Properties predicted by machine learning for materials that may not exist

InRu (211) surface (Pm-3m, no. 221)
functional: ML-r2SCAN
E_vac − EF: 4.36 eV